Estimated by a model fitted to DFT

[ML-r²SCAN+rVV10] Pnma PtSi(100) on Fm-3m YN(100) (remark: this method failed a lab check: work of separation): work per unit area to separate the interface into two free surfaces = 2.48 J m-2